ML-r2SCAN meta-GGA gives tetragonal Gd2V3Fe2AsO16 [I-4m2] a hole mass parallel to the c-axis of 10.2 m0.
ML-r²SCAN+rVV10 predicts that hexagonal Rb3V2O3S4 [P63] has a hole mass parallel to the c-axis of 2.63 m0.
ML-r2SCAN meta-GGA gives trigonal CuScTe2 [P3m1] a hole mass parallel to the c-axis of 0.56 m0.
ML-r2SCAN meta-GGA gives tetragonal AgIO4 [I41/a] a hole mass parallel to the c-axis of 6.9 m0.
ML-r²SCAN+U gives orthorhombic CrTa2O5P [Pmn21] a hole mass parallel to the c-axis of 4.9 m0.
ML-r²SCAN+rVV10 gives monoclinic C22H27Cl2NSn [C2] a hole mass parallel to the c-axis of 9.6 m0.
ML-r²SCAN+rVV10 gives monoclinic Cs2ReI5Br [C2] a hole mass parallel to the c-axis of 1.86 m0.
ML-r2SCAN meta-GGA predicts that orthorhombic Ba4La2OP4 [Cmce] has a hole mass parallel to the c-axis of 0.75 m0.
ML-r²SCAN+U gives tetragonal Cs2TlScO4 [I-4] a hole mass parallel to the c-axis of 6.7 m0.
ML-r²SCAN+rVV10 predicts that Fr6PdPtBr10 [P3] has a hole mass parallel to the c-axis of 12.2 m0.
ML-r2SCAN meta-GGA gives monoclinic Y5As2O10Cl [C2/m] a hole mass parallel to the c-axis of 4.9 m0.
ML-r²SCAN+rVV10 gives rhombohedral Na3TeS3F [R3m] a hole mass parallel to the c-axis of 2.31 m0.
ML-r2SCAN meta-GGA predicts that hexagonal ordered Ga0.6Al0.4N [P-6m2] has a hole mass parallel to the c-axis of 5.2 m0.
ML-r2SCAN meta-GGA predicts that LiSr4Si4N8F [P4nc] has a hole mass parallel to the c-axis of 2.33 m0.
ML-r2SCAN meta-GGA gives trigonal Pa(SO4)2Br [P-3m1] a hole mass parallel to the c-axis of 5.5 m0.
ML-r²SCAN+rVV10 predicts that monoclinic Na2HgSnTe4 [C2/c] has a hole mass parallel to the c-axis of 0.72 m0.
ML-r2SCAN meta-GGA gives orthorhombic Na5PS4Cl2 [Cmcm] a hole mass parallel to the c-axis of 3.1 m0.
ML-r²SCAN+rVV10 predicts that Cs3TlNa6S5 [P31m] has a hole mass parallel to the c-axis of 3.3 m0.
ML-r2SCAN meta-GGA predicts that BaMg2(AsO4)2 [R-3] has a hole mass parallel to the c-axis of 5.0 m0.
ML-r2SCAN meta-GGA gives orthorhombic GdEr3V4O16 [C222] a hole mass parallel to the c-axis of 6.2 m0.
ML-r2SCAN meta-GGA gives tetragonal YScN2 [P4/mmm] a hole mass parallel to the c-axis of 0.51 m0.
ML-r2SCAN meta-GGA gives ZrSi2N4 [P21/c] a hole mass parallel to the c-axis of 1.11 m0.
ML-r²SCAN+rVV10 predicts that β-K2SO4-type Rb2ZnBr4 has a hole mass parallel to the c-axis of 4.6 m0.
ML-r²SCAN+U gives orthorhombic ScFe3F12 [Pbcm] a hole mass parallel to the c-axis of 7.1 m0.